Surrogate-model predictions

According to ML-predicted HSE06, W on the Hf sublattice in the first coordination shell of Ti substituting for Hf in monoclinic HfO2 (P21/c) (remark: shallow levels aren't counted) has a transition level above valence band (+1/0) of 3.45 eV.
At the surrogate HSE06 level, one Al atom in place of a host O atom paired with a single Ge atom replacing Al at nearest-neighbour distance in α-Al2O3 (R-3c) (remark: shallow levels aren't counted) shows a +2/+1 ionization level above the VBM of 3.88 eV.
At the surrogate HSE06 level, the Ca_Zr-Sn_Zr complex in monoclinic ZrO2 (remark: shallow levels aren't counted) shows a transition level for 0/-2 relative to the VBM of 1.38 eV.